# Machine-learning estimates

## La4Nd4GeAs5 in I-4
ML-r²SCAN+rVV10 results
remark: 4f levels left out
estimated electronic band gap: 0.0 eV

## Gd2CCl in P6_3/mmc, (11-20) face
ML-r²SCAN+rVV10 results
work function φ: 2.7 eV

## Rb4Bi2Te3S6 in Cm, (111) surface, from the bulk band edges
ML-HSE06 results
IP: 4.5 eV

## CaSc2S4 in Pnma, Cl_S center
ML-HSE06 results
remark: further charges may be stable
(0/+) donor level above the valence band: 2.2 eV

## non-crystalline Si0.63Mg0.37O1.09N0.36
ML-r²SCAN+rVV10 results
remark: a learned potential made the glass
formation energy E_f: -2.5 eV atom⁻¹

## In5P3Te3 in Pmm2
ML-r2SCAN results
estimated electronic band gap: 0.2 eV

## La2MgZrO6 in P2_1/c, N_O center
ML-DD-RSH-CAM results
remark: further charges may be stable
(−/0) acceptor level above the valence band: 3.0 eV

## Zr6CoAs2 in P-62m
ML-r2SCAN results
bulk elastic modulus: 131 GPa

## OsB2/CdTe(001)
ML-r²SCAN with HSE06 band edges results
remark: this method failed a lab check
electron Schottky barrier: 0.3 eV

## Zn2CdGa3Cu6S12 in P-1, (001) face
ML-r²SCAN+rVV10 results
surface energy: 0.6 J/m2

## BiScIn2O6 in R3
ML-r²SCAN0 results
formation enthalpy: -2.2 eV atom⁻¹

## Cs2Rb3Y2As3O13 in P-1, at 300 K
ML-r2SCAN results
κ_lat without phonon-isotope scattering: 0.9 W/m-K

## Zr3Ga2 in P-1
ML-r2SCAN results
ρ(300 K): 100 uOhm cm

## amorphous Si65N29Al6 oxynitride with 52% N
ML-r²SCAN with HSE06's shift results
remark: a learned potential made the glass; this method failed a lab check
estimated Tauc bandgap Eg: 4.6 eV

## Si1−xGex (x = 0.90625)/InxAl1−xAs (x = 0.4375) interface, strained to GaSb (001)
ML-HSE06+SOC results
remark: this method failed a lab check
barrier height for holes going from the first layer to the second layer: 0.9 eV

## Pt3Au2Zn in Cmmm
ML-r2SCAN results
formation enthalpy: -0.2 eV atom⁻¹

## BaNi2P2 in I4/mmm
ML-r²SCAN+rVV10 results
bulk elastic modulus: 84 GPa

## MgIrO4 in P2/c, Ir/Mg site exchange, charge: 0
ML-r2SCAN results
antisite pair formation energy (nearby sites): 2.8 eV

## K2HfAlI5Br4 in I4/mmm
ML-r²SCAN+rVV10 results
valence-band hole effective mass: 1.4 m_0

## SrAs(10-10) [P-62m] on Ge2Sb2Te5(0001) [P-3m1], lattice match 2
ML-r²SCAN+rVV10 with HSE06 band edges results
barrier height for holes going from the film to the substrate: 0.0 eV

## YVO4 in Pnc2, Vac_O center
ML-HSE06 results
remark: further charges may be stable
(0/+) donor level above the valence band: 3.7 eV

## Cu3AgZn2 in C2/m
ML-r2SCAN results
unscreened plasma frequency: 8.1 eV

## amorphous SiO2/HfO2 gate stack with 75% Te–25% B oxide dipole layer
ML-r2SCAN results
remark: a learned potential made the glass; this method failed a lab check; the HfO2 is largely crystalline
change in threshold voltage: -0.86 V

## Os(0001)/Hf-terminated SrHfO3(010) interface
ML-r²SCAN+rVV10 with HSE06 band edges results
electron Schottky barrier: 2.7 eV